Machine-learning estimates for possibly hypothetical materials (not simulated directly):

## monolayer PdSe2 on TiS2
ML-r2SCAN+rVV10 results
work of adhesion W_adh for rigid separation: 0.28 J m⁻²

## rhombohedral TiTe2 [No. 166]
ML-r2SCAN+rVV10 results
formation energy: -0.79 eV/atom

## amorphous As30Ga10Si13Se47
ML-hybrid DFT (HSE06) results
remark: a learned potential made the glass
predicted energy gap excluding band tails: 2.21 eV

## rhombohedral LiSO3 [No. 161]
ML-DFT (r2SCAN) results
incompressibility: 30.9 GPa